Estimated by a model fitted to DFT

When a tetragonal VNi₃(001)/cubic SrF₂(110) junction is calculated with ML-predicted r2SCAN+rVV10 (remark: this method failed a lab check: work of separation), the work of separation is 0.77 J m-2.